Estimates for ideal, clean interfaces

| Compound | Theory | Remark | Work of separation [J/m²] |
|---|---|---|---|
| Zr2Si(101)/CdGeAs2(110) interface | ML-r2SCAN+rVV10 | this method failed a lab check: work of separation | 2.54 |
| MnPt(101)/KO(111) interface | ML-r2SCAN+rVV10 | this method failed a lab check: work of separation | 0.54 |
| Pcca BiGaO3(100) on Pbcm TlF(100) | ML-r2SCAN+rVV10 | - | 0.34 |
| ZrSe2(0001)/CdO(100) interface | ML-r2SCAN+rVV10 | - | 0.5 |
| PtSe2(0001)/Sc5Ge3(0001) interface | ML-r2SCAN+rVV10 | - | 2.27 |
| NbAs2(10-1)/Tc(10-10) interface | ML-r2SCAN+rVV10 | - | 3.22 |
| LaMg(111)/YCu5(10-10) interface | ML-r2SCAN+rVV10 | - | 2.46 |
| P4/mmm CoPt(001) on Fd-3m ZnAl2O4(100) | ML-r2SCAN+rVV10 | this method failed a lab check: work of separation | 2.46 |
| Ag(110)/WTe2(001) interface | ML-r2SCAN+rVV10 | - | 0.87 |
| Yb(100)/MgI2(0001) interface | ML-r2SCAN+rVV10 | this method failed a lab check: work of separation | 0.34 |
| cubic CdS(110)/HfSe3(10-1) interface | ML-r2SCAN+rVV10 | - | 0.38 |
| MgCu2(110)/IrO2(110) interface | ML-r2SCAN+rVV10 | - | 3.11 |
| TaO2(101)/Nb5Ge3(110) interface | ML-r2SCAN+rVV10 | - | 2.91 |
| Fm-3m Rh(111) on Pm-3n W(110) | ML-r2SCAN+rVV10 | - | 5.69 |
| Ta(110)/TiW(111) [bcc (111)] interface | ML-r2SCAN+rVV10 | - | 4.61 |
| Cmcm SrSn(010) on C2/c Ba2ZnO3(001) | ML-r2SCAN+rVV10 | this method failed a lab check: work of separation | 1.02 |
| Hf(10-10)/ScPt3(100) interface | ML-r2SCAN+rVV10 | - | 5.31 |
| β-W(110)/Zn3Mo2O9(001) interface | ML-r2SCAN+rVV10 | this method failed a lab check: work of separation | 2.58 |
| hexagonal Co(10-10)/hexagonal La(0001) interface | ML-r2SCAN+rVV10 | - | 3.47 |
| Na(100)/Mo2B(101) interface | ML-r2SCAN+rVV10 | - | 1.35 |
| RuO2(100)/c-BN(110) interface | ML-r2SCAN+rVV10 | this method failed a lab check: work of separation | 1.14 |
| I4/mmm ZrH2(112) on Fm-3m Mg2Sn(111) | ML-r2SCAN+rVV10 | this method failed a lab check: work of separation | 1.51 |
| I4/mcm Ni2B(101) on P63/mmc V2AlC(0001) | ML-r2SCAN+rVV10 | - | 5.41 |
| film of Mg(0001) on Al-ended aluminium diboride-type AlB2(0001) | ML-r2SCAN+rVV10 | this method has passed no lab check, and failed one on pairs that react | 1.45 |
| Co2FeAl(110)/FePt(001) interface | ML-r2SCAN+rVV10 | - | 4.84 |
| Y5Ge3(0001)/Sb(0001) interface | ML-r2SCAN+rVV10 | - | 1.64 |
| HoAs(100)/YbPd(111) interface | ML-r2SCAN+rVV10 | - | 1.83 |
| Pmmn Cu3Sn(100) on P6/mmm TaB2(10-12) | ML-r2SCAN+rVV10 | - | 2.94 |
| NiSb(10-11)/Al(110) interface | ML-r2SCAN+rVV10 | - | 2.56 |
| ZnV2O6(001)/rhombohedral Al2O3(0001) interface | ML-r2SCAN+rVV10 | - | 1.22 |
| P63/mmc Ti3SiC2(0001) on R-3c Al2O3(01-12) | ML-r2SCAN+rVV10 | this method failed a lab check: work of separation | 2.53 |
| P4/mmm Ba2Nb5O9(001) on Pm-3m SrTl(110) | ML-r2SCAN+rVV10 | - | 1.22 |